Machine-learning estimates, not calculations

hexagonal Tc (10-10) on hexagonal V2AlC (0001); surrogate r2SCAN+rVV10; work per unit area to separate the interface into two free surfaces: 5.5 J/m²
I4/mcm CsN3(100) on P-3m1 Pr2O3(0001); surrogate r2SCAN+rVV10; work per unit area to separate the interface into two free surfaces: 0.7 J/m²
I4/mmm TiGa3(101) on I4/mmm Sr2ZnN2(001); surrogate r2SCAN+rVV10 (remark: this method failed a lab check: work of separation); work per unit area to separate the interface into two free surfaces: 1 J/m²
tetragonal AgAlSe2 (101) on InSe (0001) [P63/mmc]; surrogate r2SCAN+rVV10; work per unit area to separate the interface into two free surfaces: 0.2 J/m²
Cmc21 Si2N2O(100) on P-3m1 MgO2H2(0001); surrogate r2SCAN+rVV10; work per unit area to separate the interface into two free surfaces: 0.9 J/m²
hexagonal Ti (0001) on cubic LaZn (100); surrogate r2SCAN+rVV10; work per unit area to separate the interface into two free surfaces: 3.2 J/m²
rhombohedral Ba2BiSbO6 (11-20) on cubic PbS (110); surrogate r2SCAN+rVV10; work per unit area to separate the interface into two free surfaces: 0.6 J/m²
SrVO3 (110) with a TiAl (101) overlayer; surrogate r2SCAN+rVV10 (remark: this method has passed no lab check, and failed one on pairs that react); reversible work per unit area to separate the interface into two free surfaces: 2.3 J/m²
cubic YPt2 (110) on cubic TiW (110) [bcc (110)]; surrogate r2SCAN+rVV10; work per unit area to separate the interface into two free surfaces: 4.3 J/m²
P3221 SiO2(01-11) on R3m GeTe(11-20); surrogate r2SCAN+rVV10; work per unit area to separate the interface into two free surfaces: 0.4 J/m²
R-3m Bi2Te3(0001) on I4/mmm Cs2HgO2(101); surrogate r2SCAN+rVV10; work per unit area to separate the interface into two free surfaces: 0.2 J/m²
P-3m1 Sc2C(10-10) on I-42d CuInSe2(103); surrogate r2SCAN+rVV10 (remark: this method failed a lab check: work of separation); work per unit area to separate the interface into two free surfaces: 2.6 J/m²
monoclinic Ni5Ge3 (100) on InSe (0001) [P-6m2]; surrogate r2SCAN+rVV10 (remark: this method failed a lab check: work of separation); work per unit area to separate the interface into two free surfaces: 0.9 J/m²
cubic ThGe (100) on tetragonal MoO2 (001); surrogate r2SCAN+rVV10; work per unit area to separate the interface into two free surfaces: 2 J/m²